Predictions of a model fitted to DFT.

With ML-r2SCAN with hybrid band edges, we obtain for the a-In0.7Hf0.3Al1.65/GaN insulator-semiconductor interface (remark: a learned potential made the glass; this method failed a lab check) a conduction band offset (In0.7Hf0.3Al1.65 relative to GaN) of 0.66 eV.